Predictions of a model fitted to DFT (not calculations)

When the (0001) surface of ZnB3As3Se (space group R3m) is calculated with ML-r2SCAN, the ionization potential is 5.14 eV.
We ran ML-r2SCAN+rVV10 on the (101̄0) surface of ordered Cd₀.₇₅Zn₀.₂₅S (space group No. 186) and found that its ionization potential is 6.18 eV.
We ran ML-r2SCAN+rVV10 on the (310) surface of LiBaAgHfTe4 (space group I-4) and found that its ionization potential is 5.23 eV.
We ran ML-r2SCAN+rVV10 on the (013) surface of NbAsS₅ (space group No. 5) and found that its ionization potential is 5.88 eV.
When the (101̄7) surface of CaMn(SeO₃)₂ (space group No. 148) is calculated with ML-r2SCAN+U, the ionization potential is 5.61 eV.
When the (100) surface of Hf₃ThBe₄H₃N₇ (space group No. 8) is calculated with ML-r2SCAN, the ionization potential is 4.46 eV.
We ran ML-r2SCAN on the (011̄2) surface of Rb₆TlIn₃Ag₃Br₁₉ (space group No. 166) and found that its ionization potential is 5.91 eV.
When the (101̄0) surface of KGaSiO₄ (space group No. 159) is calculated with ML-r2SCAN, the ionization potential is 5.30 eV.
We ran ML-r2SCAN+rVV10 on the (001) surface of AgZnInTe₃ (space group No. 9) and found that its ionization potential is 5.30 eV.
When the (010) surface of ScO5 (space group P-1) is calculated with ML-r2SCAN, the ionization potential is 6.19 eV.
We ran ML-r2SCAN on the (102) surface of MgS₃Te₄ (space group No. 121) and found that its ionization potential is 5.33 eV.
When the (001) surface of C8H8O4F2 (space group P-1) is calculated with ML-r2SCAN+rVV10, the ionization potential is 6.11 eV.
When the (112) surface of MgBeSe₂ (space group No. 115) is calculated with ML-r2SCAN, the ionization potential is 6.25 eV.
When the (101) surface of TlNb₃O₈ (space group No. 11) is calculated with ML-r2SCAN, the ionization potential is 6.86 eV.
When the (201̄) surface of La₂Ti₂O₅Se₂ (space group No. 12) is calculated with ML-r2SCAN, the ionization potential is 5.68 eV.
When the (102) surface of MgIn₂CeN₄ (space group No. 121) is calculated with ML-r2SCAN+rVV10, the ionization potential is 4.43 eV.